Estimated by a model fitted to DFT

* diamond cubic silicon (space group Fd-3m), substitutional palladium atom complexed with an interstitial copper atom: ML-HSE06 complex binding energy for Pd_Si (q = 0) + Cu_i (q = +1) → (Pd_Si-Cu_i) (q = +1) (energy released on pairing) 0.5 eV
* hexagonal boron nitride, manganese incorporated on the boron sublattice complexed with silicon incorporated on the boron sublattice: ML-predicted HSE06 complex binding energy for Mn_B (q = 0) + Si_B (q = +1) → (Mn_B-Si_B) (q = +1) (energy released on pairing) 0.48 eV
* cuprite (copper(I) oxide), germanium incorporated on the copper sublattice complexed with an interstitial nitrogen atom: ML-HSE06 complex binding energy for Ge_Cu (q = +1) + N_i (q = -1) → (Ge_Cu-N_i) (q = 0) (energy released on pairing) 1.21 eV
* ferroelectric orthorhombic hafnia, beryllium incorporated on the hafnium sublattice complexed with rhenium incorporated on the hafnium sublattice: estimated HSE06 complex binding energy for Fermi level at the host's own trapped hole's level (energy released on pairing) 0.08 eV
* α-quartz silica, beryllium incorporated on the silicon sublattice complexed with iron incorporated on the silicon sublattice: ML-estimated HSE06 complex binding energy for neutral defects (energy released on pairing) 1.46 eV
* cubic Sc2O3 (space group Ia-3), Na on Sc's site next to Sn on Sc's site: ML-predicted HSE06 complex binding energy for Fermi energy at the conduction band edge (energy released on pairing) -0.34 eV
* zircon (ZrSiO4), lanthanum incorporated on the silicon sublattice complexed with magnesium incorporated on the silicon sublattice: estimated HSE06 complex binding energy for neutral defects (energy released on pairing) 1.21 eV
* MgO (space group Fm-3m), Cu on Mg's site next to N on O's site: ML-HSE06 complex binding energy for Cu_Mg (q = 0) + N_O (q = 0) → (Cu_Mg-N_O) (q = 0) (energy released on pairing) 0.74 eV
* β-silicon nitride (space group P63/m), selenium incorporated on the nitrogen sublattice complexed with an interstitial carbon atom: estimated HSE06 complex binding energy for Se_N (q = +1) + C_i (q = +2) → (Se_N-C_i) (q = +3) (energy released on pairing) -1.3 eV
* quartz-type germania, tellurium incorporated on the oxygen sublattice complexed with an interstitial fluorine atom: ML-predicted HSE06 complex binding energy for Te_O (q = +3) + F_i (q = +1) → (Te_O-F_i) (q = +4) (energy released on pairing) 2.37 eV
* monoclinic ZrO2 (space group P21/c), Y on Zr's site next to interstitial N: ML-HSE06 complex binding energy for Y_Zr (q = -1) + N_i (q = -2) → (Y_Zr-N_i) (q = -3) (energy released on pairing) -0.21 eV
* wurtzite zinc oxide, gallium incorporated on the zinc sublattice complexed with a zinc self-interstitial: estimated HSE06 complex binding energy for Ga_Zn (q = +1) + Zn_i (q = +2) + 2 e⁻ → (Ga_Zn-Zn_i) (q = +1) (energy released on pairing) -0.55 eV
* 2H-WS2 (space group P63/mmc), Sn on W's site next to a vacancy of W: ML-HSE06 complex binding energy for Sn_W (q = -2) + v_W (q = -1) → (Sn_W-v_W) (q = -3) (energy released on pairing) 0.06 eV
* zinc blende indium phosphide, carbon incorporated on the indium sublattice complexed with hafnium incorporated on the indium sublattice: estimated HSE06 complex binding energy for Fermi energy at mid-gap (energy released on pairing) -0.14 eV
* IGZO (InGaZnO4) (space group P2/m), lanthanum incorporated on the indium sublattice complexed with nitrogen incorporated on the oxygen sublattice, an ordered alloy: estimated HSE06 complex binding energy for La_In (q = 0) + N_O (q = -1) → (La_In-N_O) (q = -1) (energy released on pairing) -0.18 eV
* tetragonal SrTiO3 (space group I4/mcm), Be on Sr's site next to Ga on Sr's site: estimated HSE06 complex binding energy for Be_Sr (q = +1) + Ga_Sr (q = +1) → (Be_Sr-Ga_Sr) (q = +2) (energy released on pairing) 0.15 eV
* zircon-type hafnium silicate, sodium incorporated on the hafnium sublattice complexed with an interstitial hydrogen atom: ML-predicted HSE06 complex binding energy for Na_Hf (q = +1) + H_i (q = +1) → (Na_Hf-H_i) (q = +2) (energy released on pairing) 0.33 eV
* zinc blende SiGe, boron incorporated on the silicon sublattice complexed with vanadium incorporated on the silicon sublattice, an ordered alloy: surrogate HSE06 complex binding energy for neutral defects (energy released on pairing) 0.44 eV
* wurtzite GaN (space group P63mc), interstitial Ga next to interstitial Ni: surrogate HSE06 complex binding energy for Fermi energy at the conduction band edge (energy released on pairing) 0.82 eV
* θ-aluminum oxide (space group C2/m), sulfur incorporated on the oxygen sublattice complexed with an interstitial hydrogen atom: surrogate HSE06 complex binding energy for Fermi energy at the conduction band edge (energy released on pairing) 0.13 eV
* 4H-SiC (space group P63mc), Sc on Si's site next to interstitial N: ML-HSE06 complex binding energy for Sc_Si (q = 0) + N_i (q = +2) → (Sc_Si-N_i) (q = +2) (energy released on pairing) 1.35 eV
* 2H-molybdenum disulphide, indium incorporated on the molybdenum sublattice complexed with titanium incorporated on the molybdenum sublattice: ML-estimated HSE06 complex binding energy for In_Mo (q = -2) + Ti_Mo (q = -1) → (In_Mo-Ti_Mo) (q = -3) (energy released on pairing) -0.6 eV
* Si2N2O (space group Cmc21), P on Si's site next to Sn on Si's site: ML-predicted HSE06 complex binding energy for neutral defects (energy released on pairing) 1.19 eV
* cubic indium(III) oxide, bromine incorporated on the oxygen sublattice complexed with a missing indium atom: ML-HSE06 complex binding energy for Br_O (q = +1) + v_In (q = -3) → (Br_O-v_In) (q = -2) (energy released on pairing) 2.55 eV